Q: What does ML-r²SCAN+U give for monoclinic Ru3Tc2V3AlBa9O27 in P2_1/c, No. 14?
A: The energy difference from the first conduction band to the next with the same spin is 0.01 eV.

Q: What does ML-DFT (r2SCAN) give for Rb2VTe3O12 in R-3m?
A: The energy difference from the first conduction band to the next with the same spin is 0.14 eV.

Task: estimate the ML-r²SCAN+U+rVV10 result for triclinic FeH10C8Se12 in P-1, No. 2.
Answer: energy difference from the first conduction band to the next with the same spin 0.15 eV

Task: estimate the ML-DFT (r2SCAN) result for hexagonal Ru2SmSr3O9 in P6_3/mmc, No. 194.
Answer: energy difference from the first conduction band to the next with the same spin 0.01 eV

Q: What does ML-r²SCAN+U give for orthorhombic VZnO3 in Pnma, No. 62?
A: The energy difference from the first conduction band to the next with the same spin is 0.02 eV.

Q: What does ML-DFT (r2SCAN) give for rhombohedral IrEuSr3O6 in R-3c, No. 167?
A: The energy difference from the first conduction band to the next with the same spin is 0.00 eV.

Task: estimate the ML-r²SCAN+U result for monoclinic NaLi3FeC6O12 in C2/c, No. 15.
Answer: energy difference from the first conduction band to the next with the same spin 0.01 eV

Q: What does ML-r²SCAN+rVV10 give for monoclinic CoRbCs6Te5 in P2_1/m, No. 11?
A: The energy difference from the first conduction band to the next with the same spin is 0.00 eV.

Task: estimate the ML-DFT (r2SCAN) result for tetragonal UCaK4Si4O14 in P-4n2, No. 118.
Answer: energy difference from the first conduction band to the next with the same spin 0.01 eV

Task: estimate the ML-r²SCAN+U result for Ba2MnF6 in I4/mmm.
Answer: energy difference from the first conduction band to the next with the same spin 0.52 eV

Q: What does ML-r²SCAN+U give for monoclinic IrLiAsO4 in Pm, No. 6?
A: The energy difference from the first conduction band to the next with the same spin is 0.35 eV.

Task: estimate the ML-DFT (r2SCAN) result for tetragonal UCeO2Te in I4mm, No. 107.
Answer: energy difference from the first conduction band to the next with the same spin 0.08 eV